Estimates, from a fitted model

Columns: ML-estimated bulk modulus [gigapascals]; ML-estimated melting point T_m [K]; ML-estimated thermal conductivity [W/(m K)]
GeSe3 15.6, 660, 1.7
Fe$_{0.32}$Ni$_{0.68}$ 179, 1700, 130
K$_{2}$CeTeSBr$_{7}$ 14.0, 710, 0.44
Zn2Te2O7 95, 1200, 2.6
LaAl$_{3}$Rh 94, 1600, 14
SrNiAsF 71, 1400, 3.8
Ce$_{3}$NiCr$_{8}$ 111, 1400, 5.7
Sm$_{1.97}$In$_{0.03}$Ir$_{2}$O$_{7}$ 198, 1900, 3.6
Pd0.65Au0.35Se2 45.2, 930, 3.4
KFeGeO4 53, 1300, 3.3
Na$_{0.04}$Rb$_{1.96}$NiO$_{2}$ 28.0, 1100, 1.8
SmGaGe 80, 1500, 2.6
Ca$_{0.93}$Mg$_{0.987}$Fe$_{0.01}$Mn$_{0.002}$C$_{2.071}$O$_{6}$ (R$\bar{3}$, #148) 99, 1300, 5.7
HfAsTe 95, 1700, 2.3
Sr(ReO$_{4}$)$_{2}$ 28.8, 970, 2.0
Sc$_{2}$C$_{2}$ 158, 2500, 21